Surrogate-model predictions

ML-predicted HSE gives In on C's site next to P on C's site in 4H-SiC (P63mc) a binding energy (positive if they attract) (Fermi level at the valence band's top) of -0.62 eV.
ML-estimated HSE gives F at the O position paired with Fe at the Hf position in monoclinic HfO$_{2}$ (P2$_{1}$/c) (remark: shallow levels aren't counted) a transition level below conduction band (0/-1) of 2.71 eV.